Machine-learning estimates, not calculations

ML-HSE06 gives Y substituting for Hf paired with interstitial Li in Hf0.5Zr0.5O2 in hafnia's polar orthorhombic form, with Hf and Zr in alternate (001) planes (remark: shallow levels aren't counted) a transition level above valence band (+1/0) of 0.47 eV. estimated HSE06 predicts that a single Y atom replacing Mo with Sr on the Mo sublattice as its nearest neighbour in molybdenite (MoS2) (P63/mmc) (remark: shallow levels aren't counted) has a transition level for -1/-2 relative to the VBM of 0.81 eV. estimated HSE06 gives substitutional Na on the Hf site next to Al at a site normally held by Hf in o-HfO2 (Pca21) (remark: shallow levels aren't counted) a transition level above valence band (-2/-4) of 2.11 eV. surrogate HSE06 gives a complex of a single Li atom replacing W and Ge at a site normally held by W at nearest-neighbour separation in bulk 2H-WS2 (remark: shallow levels aren't counted) a thermodynamic -2/-3 level above the valence band of 1.15 eV. ML-estimated HSE06 predicts that the N_As-As_i complex in CuAu-type InGaAs2 (an ordered alloy) (remark: shallow levels aren't counted) has a +1/0 charge-state transition energy above the VBM of 0.61 eV. ML-HSE06 predicts that the Hf_In-Ta_Zn pair in crystalline InGaZnO4, with Ga and Zn ordered in rows (remark: shallow levels aren't counted) has a +3/+2 thermodynamic level (from VBM) of 2.45 eV. ML-HSE06 predicts that Zr replacing a Si atom paired with an extra, interstitial Cu atom in silicon (remark: shallow levels aren't counted) has a transition level above valence band (+1/0) of 1.03 eV. surrogate HSE06 gives Sb occupying one Si site and substitutional Br on the Ge site on neighbouring sites in SiGe, ordered as zinc blende (the real alloy is random) (remark: shallow levels aren't counted) a transition level above valence band (0/-1) of 1.09 eV. estimated HSE06 gives the nearest-neighbour configuration of one N atom in an interstitial position and the As-on-Si substitution in α-quartz SiO2 (remark: shallow levels aren't counted) a transition level for 0/-2 relative to the VBM of 5.89 eV. estimated HSE06 predicts that P substituting for O paired with P substituting for Y in C-type Y2O3 (remark: shallow levels aren't counted) has a location of ε(+1/-1) above the valence band edge of 4.11 eV. ML-estimated HSE06 predicts that the 1NN complex of an interstitial Cu atom with interstitial Ni in alpha-Al2O3 (R-3c) (remark: shallow levels aren't counted) has a +4/+3 ionization level above the VBM of 1.96 eV. ML-HSE06 predicts that a nearest-neighbor pair of Zn replacing a Mg atom and a Hf_Mg substitution in periclase (MgO) (remark: shallow levels aren't counted) has an energy of the +2/+1 transition above the valence band top of 5.14 eV.